Surrogate-model predictions

{"compound": "Si (silicon)", "system": "P_{Si}-Cr_{i} associate", "method": "ML-estimated HSE06", "complex binding energy for neutral defects (energy released on pairing) [eV]": 0.16}
{"compound": "wurtzite GaN", "space_group": "P63mc", "system": "Nb on Ga's site next to Y on Ga's site", "method": "surrogate HSE06", "complex binding energy for E_F at the CBM (energy released on pairing) [eV]": 0.21}
{"compound": "4H-SiC", "space_group": "P63mc", "system": "B on C's site next to Zr on C's site", "method": "surrogate HSE06", "remark": "shallow levels aren't counted", "transition level ε(2+/3+) measured from the VBM [eV]": 0.03}
{"compound": "beta-silicon nitride", "system": "Ta_{Si}-Ta_{Si} associate", "method": "ML-HSE06", "complex binding energy for neutral defects (energy released on pairing) [eV]": 1.32}